Estimated by a model fitted to DFT

- Pd<sub>3</sub>B(110) covered by ruthenium(10-11): ML-predicted r2SCAN+rVV10 interface separation energy 4.28 J/m2
- SrAg<sub>5</sub>(11-21) covered by LaZn<sub>5</sub>(10-10): ML-predicted r2SCAN+rVV10 interface separation energy 1.95 J/m2
- hexagonal cobalt(0001) covered by CoPt(100): ML-predicted r2SCAN+rVV10 interface separation energy 4.15 J/m2
- BaAu<sub>2</sub>O<sub>4</sub>(110) covered by titanium diboride (0001): ML-predicted r2SCAN+rVV10 (remark: this method failed a lab check: work of separation) interface separation energy 6.13 J/m2
- I4/m Ti5Se4(100) on Pm-3m MgAu(110): ML-predicted r2SCAN+rVV10 interface separation energy 0.88 J/m2
- Im-3m Li(100) on Pnma CoB(210): ML-predicted r2SCAN+rVV10 interface separation energy 2.45 J/m2
- copper(111)/magnesium carbonate (10−14) interface: ML-predicted r2SCAN+rVV10 (remark: this method failed a lab check: a work of adhesion's change between two substrates) work of interfacial separation per unit area 0.53 J/m2
- Co<sub>2</sub>MnAl(110) covered by LiPb(11-20): ML-predicted r2SCAN+rVV10 interface separation energy 1.9 J/m2